Estimated by a model fitted to DFT

cubic Co(100)/cubic PrCd(110) stack | ML-predicted r2SCAN+rVV10 | separation work 3.07 J m⁻²
orthorhombic Ca2Ge(100)/orthorhombic AlTaO4(010) stack | ML-predicted r2SCAN+rVV10 | separation work 1.43 J m⁻²
cubic MgPd(110)/tetragonal Cu2CdSiTe4(001) stack | ML-predicted r2SCAN+rVV10 (remark: this method failed a lab check: work of separation) | separation work 1.1 J m⁻²
Fm-3m Pt(110) on P-6m2 LiPd(10-10) | ML-predicted r2SCAN+rVV10 | separation work 3.92 J m⁻²
hexagonal ZrB2(0001)/cubic Rb3AuO(110) stack | ML-predicted r2SCAN+rVV10 (remark: this method failed a lab check: work of separation) | separation work 0.67 J m⁻²
orthorhombic PtGe2(110)/monoclinic Ni3Sn4(001) stack | ML-predicted r2SCAN+rVV10 | separation work 1.67 J m⁻²
cubic TbZn(110)/hexagonal LaZn5(11-21) stack | ML-predicted r2SCAN+rVV10 | separation work 2.17 J m⁻²
Pm-3m LaSn3(100) on R-3c AlF3(10-14) | ML-predicted r2SCAN+rVV10 (remark: this method failed a lab check: work of separation) | separation work 0.88 J m⁻²
cubic Th(111)/cubic Cu(111) stack | ML-predicted r2SCAN+rVV10 | separation work 3.03 J m⁻²
P6222 NbGe2(10-10) on R-3m BaGeF6(01-12) | ML-predicted r2SCAN+rVV10 (remark: this method failed a lab check: work of separation) | separation work 0.79 J m⁻²
R-3m Sb2Te2Se(0001) on R-3 ScCl3(0001) | ML-predicted r2SCAN+rVV10 | separation work 0.19 J m⁻²
Pm-3m YMg(110) on Pm-3m TmMg(100) | ML-predicted r2SCAN+rVV10 | separation work 1.98 J m⁻²
orthorhombic Sr3SiO(001)/orthorhombic Sr2SnS4(100) stack | ML-predicted r2SCAN+rVV10 | separation work 1.44 J m⁻²
hexagonal WN(0001)/hexagonal K3P(10-10) stack | ML-predicted r2SCAN+rVV10 (remark: this method failed a lab check: work of separation) | separation work 1.68 J m⁻²
P63/mmc Ru(10-10) on P63/mmc SrCuAs(10-12) | ML-predicted r2SCAN+rVV10 (remark: this method failed a lab check: work of separation) | separation work 2.77 J m⁻²
Tl(0001)/antifluorite-type Li2O(111) interface | ML-predicted r2SCAN+rVV10 (remark: this method failed a lab check: a work of adhesion's change between two substrates) | ideal work of separation (W_sep) 0.39 J m⁻²
Ni(111)/MnP-type PdSi(111) interface | ML-predicted r2SCAN+rVV10 (remark: this method has passed no lab check, and failed one on pairs that react) | ideal work of separation (W_sep) 3.61 J m⁻²
hexagonal ThNi2(10-10)/tetragonal Ba2Nb5O9(001) stack | ML-predicted r2SCAN+rVV10 | separation work 1.82 J m⁻²
orthorhombic Ta5B6(010)/cubic Pd13Te3(100) stack | ML-predicted r2SCAN+rVV10 | separation work 4.57 J m⁻²
orthorhombic HfGe2(010)/cubic Ta(110) stack | ML-predicted r2SCAN+rVV10 | separation work 4.58 J m⁻²
orthorhombic Ni3B(010)/cubic SrMg(111) stack | ML-predicted r2SCAN+rVV10 | separation work 3.06 J m⁻²
hexagonal YbSi2(10-11)/rhombohedral RbDyO2(10-11) stack | ML-predicted r2SCAN+rVV10 (remark: this method failed a lab check: work of separation) | separation work 0.79 J m⁻²
tetragonal TaO2(100)/trigonal Ni2In3(0001) stack | ML-predicted r2SCAN+rVV10 | separation work 0.68 J m⁻²
orthorhombic YGe3(010)/cubic Ag(111) stack | ML-predicted r2SCAN+rVV10 | separation work 2 J m⁻²
cubic CdTe(111)B/cubic InSb(111)A stack | ML-predicted r2SCAN+rVV10 | separation work 1.09 J m⁻²
Im-3m Fe(100) on R-3m Ge4As2Te7(0001) | ML-predicted r2SCAN+rVV10 (remark: this method failed a lab check: work of separation) | separation work 2.04 J m⁻²
trigonal Sc2C(0001)/cubic LaZn(110) stack | ML-predicted r2SCAN+rVV10 | separation work 1.96 J m⁻²
hexagonal Ta2AlC(0001)/tetragonal TiAl(101) stack | ML-predicted r2SCAN+rVV10 | separation work 4.64 J m⁻²
Pmc21 AlGaN2(100) [wurtzite (11-20)] on P63/mmc K3P(10-10) | ML-predicted r2SCAN+rVV10 | separation work 0.77 J m⁻²
tetragonal Gd2BiO2(101)/cubic PtIn2(111) stack | ML-predicted r2SCAN+rVV10 | separation work 1.02 J m⁻²
hexagonal La(0001)/cubic CdTe(110) stack | ML-predicted r2SCAN+rVV10 (remark: this method failed a lab check: work of separation) | separation work 1.68 J m⁻²
tetragonal YB4(100)/cubic Cs2PtCl6(110) stack | ML-predicted r2SCAN+rVV10 (remark: this method failed a lab check: work of separation) | separation work 1.22 J m⁻²